Estimates for ideal, clean interfaces

| compound | functional | work of separation per unit area [J/m2] |
|---|---|---|
| Ti5Si3 (0001) (P6_3/mcm)/YGa2 (0001) (P6/mmm) | ML-r2SCAN+rVV10 | 3.37 |